Estimated by a model fitted to DFT

Task: estimate the ML-estimated r2SCAN+rVV10 result for F-43m BeTe(100) on Fm-3m Rb2O(111).
Answer: W_sep 0.52 J/m2

Task: estimate the ML-estimated r2SCAN+rVV10 result for Pnma Pd3B(001) on Ibam V6Si5(011).
Answer: W_sep 3.43 J/m2

Q: What does ML-estimated r2SCAN+rVV10 give for Na(100) deposited on Cu3TaTe4(100) (remark: this method failed a lab check: work of separation)?
A: The W_sep is 0.98 J/m2.

Task: estimate the ML-estimated r2SCAN+rVV10 result for bcc W(110) deposited on La2O2S(01-11) (remark: this method failed a lab check: work of separation).
Answer: W_sep 1.45 J/m2

Task: estimate the ML-estimated r2SCAN+rVV10 result for a Bi(0001)/NaCl(110) stack (remark: this method failed a lab check: a work of adhesion's change between two substrates).
Answer: W_sep 0.25 J/m2

Task: estimate the ML-estimated r2SCAN+rVV10 result for fcc Co(100) deposited on ThCl4(101) (remark: this method failed a lab check: work of separation).
Answer: W_sep 0.81 J/m2

Q: What does ML-estimated r2SCAN+rVV10 give for Ti3B4(001) deposited on PtF4(100) (remark: this method failed a lab check: work of separation)?
A: The W_sep is 4.65 J/m2.

Q: What does ML-estimated r2SCAN+rVV10 give for NbO(100) deposited on ScAl3(100)?
A: The W_sep is 3.58 J/m2.

Q: What does ML-estimated r2SCAN+rVV10 give for YP(100) deposited on TiSi2(001) [Fddd]?
A: The W_sep is 1.75 J/m2.

Q: What does ML-estimated r2SCAN+rVV10 give for Mo(110) on HfGeO4(112) (scheelite structure) (remark: this method failed a lab check: a work of adhesion's change between two substrates)?
A: The W_sep is 2.75 J/m2.

Task: estimate the ML-estimated r2SCAN+rVV10 result for ScSe(100) deposited on ZrTe3(001).
Answer: W_sep 1.13 J/m2

Task: estimate the ML-estimated r2SCAN+rVV10 result for Cmcm FeAl6(001) on P63mc CdSe(10-10) (remark: this method failed a lab check: work of separation).
Answer: W_sep 1.07 J/m2

Q: What does ML-estimated r2SCAN+rVV10 give for I4/mmm Gd2BiO2(101) on Pm-3m HoHg(100)?
A: The W_sep is 2.41 J/m2.

Q: What does ML-estimated r2SCAN+rVV10 give for Im-3m Ta(100) on I4/mcm Nb5Ge3(110)?
A: The W_sep is 4.19 J/m2.

Task: estimate the ML-estimated r2SCAN+rVV10 result for LaPt2(100) deposited on Pd7Se2(10-1).
Answer: W_sep 3.39 J/m2

Task: estimate the ML-estimated r2SCAN+rVV10 result for Sb2Te(0001) deposited on Nd(0001).
Answer: W_sep 1.72 J/m2